Surrogate-model predictions

According to estimated r2SCAN+rVV10, I4/mcm Mo2B(101) on Fm-3m CdF2(110) (remark: this method failed a lab check: work of separation) has a work of separation of 2.17 J/m².